| compound | functional | remark | result |
|---|---|---|---|
| Zn0.625Mg0.375S0.9375Te0.0625/Zn0.1875Mg0.8125S0.5625Se0.4375 heterojunction, (001) orientation, at the in-plane lattice constant of MgS | ML-HSE06 + SOC | this method failed a lab check | conduction band offset E_c(Zn0.1875Mg0.8125S0.5625Se0.4375) − E_c(Zn0.625Mg0.375S0.9375Te0.0625) 0.13 eV |
| Si0.4375Ge0.5625/Si0.875Ge0.0625Sn0.0625 on Si0.46875Ge0.53125(110) | ML-HSE06 + SOC | this method failed a lab check | conduction band offset E_c(Si0.875Ge0.0625Sn0.0625) − E_c(Si0.4375Ge0.5625) -0.24 eV |